According to ML-r²SCAN, a RhSi contact on BAs(001) has an interface energy of 1.19 J/m².

According to ML-r²SCAN, Ca3Mg3Cd6I2O16 (Cmcm) has a me* of 0.46 m_0.

At the ML-r²SCAN+rVV10 level, the interface between Au(111) and ZrSi₂(001) (remark: this method failed a lab check) shows an interfacial work of separation of 2.51 J/m².

According to ML-r²SCAN+rVV10 with HSE06 band edges, single-layer Sb₂Te₃ on a Pb(100) electrode (remark: this method failed a lab check) has an electron Schottky barrier of -0.22 eV.

According to ML-r²SCAN, amorphous Si₂₁.₅Ti₅.₂Al₄.₉B₃.₁O₆₅.₃ (remark: a learned potential made the glass) has a DC dielectric constant of 5.14.

According to ML-r²SCAN+rVV10, amorphous In55Cu18Al13Si14 oxide (remark: a learned potential made the glass) has an elastic modulus of 100 GPa.

At the ML-r²SCAN+rVV10 level, the (111) surface of MnCoPd (P-43m) shows an electron work function of 4.37 eV.

According to ML-r²SCAN, Mo₄Ta₃Ti₂ (No. 139) has an E_f of -0.11 eV atom⁻¹.

According to ML-r²SCAN, the (001) surface plane of ordered GaSb₀.₁₂₅As₀.₈₇₅ (No. 25) (from the bulk band edges) has an E_vac − E_VBM of 4.77 eV.

At the ML-r²SCAN+rVV10 level, amorphous Ti57Al43 oxide (remark: a learned potential made the glass) shows an E_form of -3.26 eV atom⁻¹.

At the ML model of a dielectric-dependent hybrid + spin-orbit coupling level, YAl0.5In0.5O3/Ba0.5Pb0.5TiO3 on Ba0.5Sr0.5TiO3(001) (remark: this method failed a lab check) shows a VBO (YAl₀.₅In₀.₅O₃ relative to Ba₀.₅Pb₀.₅TiO₃) of -1.16 eV.

At the ML-DD-RSH-CAM with spin-orbit coupling level, AgAlTe₄Zn₂ (No. 82) shows a predicted VBM–CBM gap of 2.19 eV.